# Output of a DFT surrogate for materials that may not exist (not calculations)

With ML-r²SCAN+rVV10 with HSE06 band edges, we obtain for the Pmn2_1 Cu2MgSiS4 (010)/P-3m1 MgI2 (0001) interface a VBM of Cu2MgSiS4 relative to MgI2 of 0.86 eV.
Calculations on a Cr2Cu26Fe4Rh3(101) slab (I4/mcm) with ML-r2SCAN yield an E_surf of 1.84 J/m2.
With ML-r²SCAN and r²SCAN+rVV10, we obtain for Ag2MoS4 (P-42m) a high-frequency relative permittivity of 5.74.
Calculations on Ni4STe3 (Pmn2_1) with ML-r2SCAN yield a plasma frequency ω_p of 2.80 eV.
With ML-r²SCAN+rVV10, we obtain for Fm-3m SrCl2 (111)/P4_2/mnm GeO2 (100), fit 2 (remark: this method failed a lab check) an interfacial work of separation of 0.36 J/m2.
With ML-r²SCAN+rVV10, we obtain for amorphous Si58Ga23B19 oxide (remark: a learned potential made the glass) a modulus of elasticity in tension of 55 GPa.
With ML-r2SCAN, we obtain for amorphous HfO2 covered by crystalline Nb3ScC4 (remark: a learned potential made the glass; this method failed a lab check) an effective metal work function of 4.12 eV.
Calculations on a Ni3O28Th15(100) slab (Pm) with ML-PBEsol yield a WF of 2.65 eV.
Calculations on an In0.375Al0.4375Ga0.1875As/CdxMg1−xS (x = 0.6875) heterostructure on a (110) GaAs substrate with ML-HSE06 + SOC (remark: this method failed a lab check) yield a CBM of Cd0.6875Mg0.3125S relative to In0.375Al0.4375Ga0.1875As of -0.40 eV.
With ML-r²SCAN+rVV10 with HSE06 band edges, we obtain for the Fm-3m Ag (111)/P6_3/mmc Na3P (10-10) contact, fit 2 (remark: this method failed a lab check) a Schottky barrier Φ_n of 0.20 eV.
With an ML model of a dielectric-dependent hybrid + SOC, we obtain for a BiYO3/CaZrO3 heterostructure on a (001) NdScO3 substrate (remark: this method failed a lab check) a CBM of CaZrO3 relative to BiYO3 of 1.04 eV.
With ML-r2SCAN, we obtain for a-Si-Al-Ga-W-O (cation ratio Si:Al:Ga:W = 66:16:15:3) (remark: a learned potential made the glass) a dielectric constant κ (static) of 4.92.
With ML-r²SCAN+rVV10 with HSE06 band edges, we obtain for the I4/m Ba2CaWO6 (001)/Fm-3m GeTe (110) interface a VBM of Ba2CaWO6 relative to GeTe of -3.47 eV.
Calculations on interstitial Ru in Rb2RuO4 (Pnma) with ML-r²SCAN with HSE06 band edges (remark: further charges may be stable) yield a trap level E_t − E_v (1+/0) of 1.70 eV.
With ML-r2SCAN, we obtain for Al3CuSb2Se2 (P-4m2) (300 K) a lattice thermal conductivity κ_l in the absence of isotopic disorder of 8.9 W/mK.
With ML-r2SCAN, we obtain for Sc4Ir2Pd (Ibam) an elastic shear modulus of 43.9 GPa.